Estimates, from a fitted model

Each compound, then its ML-estimated band gap [eV]
Sr₃N₀.₉₂O₀.₀₆Mn₀.₂Sb₀.₈ is 0.91
V₂BaK₂Se₁₁ is 1.27
Zn₀.₇₉Be₀.₂₁O (P6₃mc) is 3.93
Fe6Hg4SeO12 is 1.71
CuDyCaTe₃ is 1.26
In0.18Ga0.82P is 2.25
IrLi₄SrO₂F₆ is 1.80
Ce₂CN₃O is 2.89
CuAlSe₁.₉ is 2.66
In0.8Ga0.2N (F-43m) is 1.19
Al₂Ca₃As₄ is 1.59
Ba₀.₇Mn₀.₃GeN₂ is 2.27
TaHf₃Cl₁₇ is 3.92
Mn₂Sc₃Ca₆Sb₃O₂₀ is 2.75
KBe₂BO₁.₅Se₁.₅F₂ (R32) is 5.55
In₀.₂₄Ga₀.₇₆P is 2.22
LaCsSe₄ is 1.77
Zn₀.₀₅Mg₀.₉₅SiN₂ is 5.53
In₈S₂.₂Te₁₂.₈ is 1.08
VGaMgO₄ is 2.15
KNb₀.₄₉Ta₀.₅₁S₅ is 1.83
SiHPbO3F (P-6m2) is 4.66
Ca₀.₆Mg₀.₄Cl₂ is 7.40
Fe₀.₀₆Mn₁.₉₄BO₄ is 1.84